ML-r2SCAN+rVV10 gives the (0001) Gd2SnI2 surface (R-3m) an ionization potential of 4.37 eV.